Machine-learning estimates, not calculations

With ML-estimated r²SCAN+rVV10, we obtain for a film of tetragonal Gd2BiO2(101) on cubic Rh(100) a work of separation of 2.48 J/m^2. Calculations on Ir(111)/ZnO(11−20) with ML-estimated r²SCAN+rVV10 (remark: this method failed a lab check: a work of adhesion's change between two substrates) yield a work of separation of 1.53 J/m^2. Calculations on Pt(001)/N-terminated MoN(11−20) with ML-estimated r²SCAN+rVV10 (remark: this method has passed no lab check, and failed one on pairs that react) yield a work of separation of 2.39 J/m^2. With ML-estimated r²SCAN+rVV10, we obtain for a film of hexagonal LaCu2(10-10) on cubic Na(110) a work of separation of 1.23 J/m^2. With ML-estimated r²SCAN+rVV10, we obtain for a film of monoclinic TaSb2(001) on cubic NbN(100) a work of separation of 2.22 J/m^2. Calculations on a film of cubic CoSi2(111) on monoclinic Co2Al9(101) with ML-estimated r²SCAN+rVV10 yield a work of separation of 3.3 J/m^2. With ML-estimated r²SCAN+rVV10, we obtain for a film of cubic HfPdSn(100) on cubic MgSe2(100) a work of separation of 1.77 J/m^2. With ML-estimated r²SCAN+rVV10, we obtain for a film of cubic Bi2Ir2O7(111) on rhombohedral KLaO2(0001) (remark: this method failed a lab check: work of separation) a work of separation of 0.83 J/m^2. With ML-estimated r²SCAN+rVV10, we obtain for a film of hexagonal WN(10-12) on cubic BAs(110) (remark: this method failed a lab check: work of separation) a work of separation of 3.03 J/m^2. With ML-estimated r²SCAN+rVV10, we obtain for P4/nmm ZrSiS(001) on I4/mmm Tb2O2Te(102) (remark: this method failed a lab check: work of separation) a work of separation of 0.55 J/m^2. Calculations on a film of cubic PrHg(110) on rhombohedral RbTbSe2(0001) with ML-estimated r²SCAN+rVV10 (remark: this method failed a lab check: work of separation) yield a work of separation of 0.38 J/m^2. With ML-estimated r²SCAN+rVV10, we obtain for P63/mmc Li3P(10-10) on Pnma GeS(100) a work of separation of 0.53 J/m^2. Calculations on I-42d CuInSe2(110) on R3m BaTiO3(11-20) with ML-estimated r²SCAN+rVV10 yield a work of separation of 1.03 J/m^2. With ML-estimated r²SCAN+rVV10, we obtain for a film of orthorhombic PdGe(101) on tetragonal V3S(110) a work of separation of 2.74 J/m^2. With ML-estimated r²SCAN+rVV10, we obtain for a film of cubic Bi2Ir2O7(111) on tetragonal TiAl3(101) a work of separation of 3.67 J/m^2. With ML-estimated r²SCAN+rVV10, we obtain for a film of orthorhombic LaRh(010) on cubic NiO(100) (remark: this method failed a lab check: work of separation) a work of separation of 1.21 J/m^2. With ML-estimated r²SCAN+rVV10, we obtain for P-3m1 Hf2N2S(01-11) on I41/a BaMoO4(101) a work of separation of 0.82 J/m^2. With ML-estimated r²SCAN+rVV10, we obtain for a film of tetragonal MnGa(001) on tetragonal W2B(001) a work of separation of 5.37 J/m^2. With ML-estimated r²SCAN+rVV10, we obtain for P-31m Ta2N(11-2-1) on Pm-3m NdHg(111) a work of separation of 2.71 J/m^2. Calculations on a film of SiC(110) (F-43m) on cubic ScN(100) with ML-estimated r²SCAN+rVV10 yield a work of separation of 1.36 J/m^2. Calculations on P4/mbm Mo3B2(110) on Fm-3m Ir(111) with ML-estimated r²SCAN+rVV10 yield a work of separation of 5.79 J/m^2. With ML-estimated r²SCAN+rVV10, we obtain for a film of tetragonal CoSn2(110) on cubic ScAs(100) a work of separation of 1.01 J/m^2. With ML-estimated r²SCAN+rVV10, we obtain for Cr(110)/TaB(111) (remark: this method has passed no lab check, and failed one on pairs that react) a work of separation of 4.42 J/m^2. Calculations on a film of tetragonal La2BiO2(103) on cubic ScAs(100) with ML-estimated r²SCAN+rVV10 yield a work of separation of 1.11 J/m^2.